Estimates, from a fitted model

For each compound: ML-estimated bandgap [electron volts]; ML-estimated ε_∞
Ni2WSe4 0.58, 15
P21/c NaBiP2S7 1.99, 6.3
Si0.01Ge0.99 0.72, 16
Eu2Cu2NbS5 1.38, 8
GaSb0.24As0.76 0.92, 12
La0.9Se0.1As 0.54, 13
P0.03V0.97Bi25O39 2.88, 5.9
C0.67S1.98O0.02 2.52, 4.5
AsPRh 0.97, 21
Sr2PWO6 1.71, 3.8
Ge(Hg2Se3)2 0.95, 10
Eu0.95Sr0.05O 1.15, 7.5
Cu2GeSe0.49S2.51 1.53, 9
monoclinic Cr2VO3(PO4) (Cm) 2.26, 3.8
RbCr5Te8 0.26, 13
Na3BiCl6 3.38, 3.0
FeSb0.1As0.9Se 0.27, 22
Nb0.2Bi0.8O2 2.57, 6.1
WS0.3Se1.7 1.71, 12
Si2SnGeBrN5 3.15, 4.4
Li6Sn2Se7 2.19, 4.9
Na3Zn(BiO2)5 2.80, 4.7
KMnAsS3 2.16, 4.9
K4PdNb2S8 1.90, 4.8